Machine-learning estimates, not calculations

| compound | theory | remark | result |
|---|---|---|---|
| Im-3m Ta(100) on Fdd2 Ag2O3(010) | ML-estimated r2SCAN+rVV10 | this method failed a lab check: work of separation | work per unit area to separate the interface into two free surfaces 9.74 J/m^2 |
| cubic NbN(100)/stannite Cu₂CdGeTe₄(001) junction | ML-estimated r2SCAN+rVV10 | this method failed a lab check: work of separation | work per unit area to separate the interface into two free surfaces 1.13 J/m^2 |
| TaN(112̄0) [P6̄m2]/cubic ZrB₁₂(111) junction | ML-estimated r2SCAN+rVV10 | - | work per unit area to separate the interface into two free surfaces 4.51 J/m^2 |
| Fm-3m Cu(111) on Fddd Sc2S3(001) | ML-estimated r2SCAN+rVV10 | this method failed a lab check: work of separation | work per unit area to separate the interface into two free surfaces 1.13 J/m^2 |
| TiN(001) on B-ended TaB2(0001) (aluminium diboride structure) | ML-estimated r2SCAN+rVV10 | this method has passed no lab check, and failed one on pairs that react | reversible work per unit area to separate the interface into two free surfaces 1.99 J/m^2 |
| tetragonal BaNb₄O₆(001)/C49 ZrSi₂(010) junction | ML-estimated r2SCAN+rVV10 | - | work per unit area to separate the interface into two free surfaces 1.98 J/m^2 |
| cubic ScSe(100)/hexagonal GaN(101̄0) junction | ML-estimated r2SCAN+rVV10 | this method failed a lab check: work of separation | work per unit area to separate the interface into two free surfaces 1.6 J/m^2 |
| tetragonal CuAl₂(110)/tetragonal AlInAs₂(001) [zincblende (100)] junction | ML-estimated r2SCAN+rVV10 | this method failed a lab check: work of separation | work per unit area to separate the interface into two free surfaces 1.17 J/m^2 |
| trigonal MgBr₂(0001)/cubic Ag₂O(110) junction | ML-estimated r2SCAN+rVV10 | - | work per unit area to separate the interface into two free surfaces 0.42 J/m^2 |
| cubic TaIr₃(110)/orthorhombic Sb₂Se₃(101) junction | ML-estimated r2SCAN+rVV10 | this method failed a lab check: work of separation | work per unit area to separate the interface into two free surfaces 2.78 J/m^2 |
| tetragonal SrGa₄(101)/hexagonal TiB₂(101̄1) junction | ML-estimated r2SCAN+rVV10 | - | work per unit area to separate the interface into two free surfaces 2.47 J/m^2 |
| L12 Ni₃Si(110)/CrB-type TaB(010) junction | ML-estimated r2SCAN+rVV10 | - | work per unit area to separate the interface into two free surfaces 5.39 J/m^2 |